crystal & functional & remark & tensile modulus [GPa] \\
\hline
amorphous Si70In30 oxide & ML-r2SCAN+rVV10 & a learned potential made the glass & 70 \\
a-Si–Ge–Zr–O (25 at.% Si, 4.3 at.% Ge, 4 at.% Zr and 66.7 at.% O) & ML-r2SCAN+rVV10 & a learned potential made the glass & 63 \\
a-Si–Zr–In–O (20.1 at.% Si, 9.5 at.% Zr, 4.4 at.% In and 65.9 at.% O) & ML-r2SCAN+rVV10 & a learned potential made the glass & 79 \\
amorphous In53Ge19Se28 & ML-r2SCAN+rVV10 & a learned potential made the glass & 42.8 \\
a-In–Si–Ga–O (19.5 at.% In, 12.4 at.% Si, 5.6 at.% Ga and 62.5 at.% O) & ML-r2SCAN+rVV10 & a learned potential made the glass & 92 \\
a-YInSe (atomic ratio Y:In:Se = 41:9:50) & ML-r2SCAN+rVV10 & a learned potential made the glass & 53 \\
a-Sn–Si–W–O (19.3 at.% Sn, 9.3 at.% Si, 3.5 at.% W and 67.8 at.% O) & ML-r2SCAN+rVV10 & a learned potential made the glass & 85 \\
a-B–Si–Te–O–N (20.8 at.% B, 12.5 at.% Si, 8.3 at.% Te, 29.2 at.% O and 29.2 at.% N) & ML-r2SCAN+rVV10 & a learned potential made the glass & 81 \\
a-InAsSe (atomic ratio In:As:Se = 29:24:47) & ML-r2SCAN+rVV10 & a learned potential made the glass & 30.9 \\
TaSiC metallic glass (atomic ratio Ta:Si:C = 71:24:5, 2.234 g/cc) & ML-r2SCAN+rVV10 & a learned potential made the glass & 206 \\
a-Si–Ca–La–O (23.6 at.% Si, 8.1 at.% Ca, 5.2 at.% La and 63.1 at.% O) & ML-r2SCAN+rVV10 & a learned potential made the glass & 70 \\
a-Ti–Si–Nb–O (16.7 at.% Ti, 8.4 at.% Si, 7.1 at.% Nb and 67.8 at.% O) & ML-r2SCAN+rVV10 & a learned potential made the glass & 85 \\